{"formula": "Bi3O2SeSCl", "sg": "I4mm", "case": "at 300 K", "xc": "ML-r²SCAN", "lattice thermal conductivity without isotope scattering [W/(m·K)]": 1.81}
{"formula": "film of TiAl(110) on BeTe(110)", "xc": "ML-r2SCAN+rVV10 with HSE06 band edges", "remark": "this method failed a lab check", "n-type barrier height [eV]": 1.22}
{"formula": "Tl3SeS3", "sg": "P21/m", "xc": "ML-r2SCAN+rVV10", "remark": "without LO-TO splitting", "highest Γ-point phonon frequency [cm-1]": 382}
{"formula": "amorphous Ca41La25Ti34", "xc": "ML-r²SCAN", "remark": "a learned potential made the glass", "formation energy relative to the pure elements [eV/atom]": 0.24}
{"formula": "Si7H8F3", "sg": "#2", "xc": "ML-r2SCAN+rVV10", "hole mass [m_0]": 1.47}
{"formula": "N2O5", "sg": "#15", "case": "at 300 K", "xc": "ML-r²SCAN", "lattice thermal conductivity without isotope scattering [W/(m·K)]": 2.50}
{"formula": "Ca3ZnB8H32", "sg": "#129", "xc": "ML-HSE06", "ion-clamped dielectric constant": 2.58}
{"formula": "RuCuZn4", "sg": "#38", "xc": "ML-r2SCAN, quasi-harmonic to first order", "α_V/3 at 300 K (r2SCAN) [ppm/K]": 14.9}
{"formula": "amorphous SiO2/HfO2 with an oxide layer of 75% Sc and 25% Zr", "xc": "ML-r²SCAN", "remark": "a learned potential made the glass; this method failed a lab check; the HfO2 is largely crystalline", "ΔV_T [V]": -0.099}
{"formula": "YB3O6", "sg": "#72", "case": "interstitial sodium atom (Na_i)", "xc": "an ML model of the study of a defect (r2SCAN, against HSE06's band edges)", "remark": "further charges may be stable", "defect formation energy at mid-gap under the most favorable growth conditions [eV]": 1.69}
{"formula": "melt-quenched amorphous boron strontium oxide (B0.69Sr0.31O1.345)", "xc": "ML-r2SCAN+rVV10", "remark": "a learned potential made the glass", "formation energy relative to the pure elements [eV/atom]": -2.83}
{"formula": "BaCdF4", "sg": "#36", "xc": "ML-r²SCAN", "low-frequency dielectric constant": 11.3}
{"formula": "KAgCeF6", "sg": "P21", "xc": "ML-r²SCAN", "remark": "without LO-TO splitting", "highest Γ-point phonon frequency [cm-1]": 478}
{"formula": "NaLiYb2F8", "sg": "#113", "xc": "ML-r²SCAN", "remark": "without LO-TO splitting", "highest Γ-point phonon frequency [cm-1]": 519}
{"formula": "amorphous Al46As39Sc15 oxynitride with 15% N", "xc": "ML-HSE06", "remark": "a learned potential made the glass", "predicted energy gap including band tails [eV]": 4.13}
{"formula": "LuCuO3", "sg": "#57", "xc": "ML-HSE06", "ion-clamped dielectric constant": 5.71}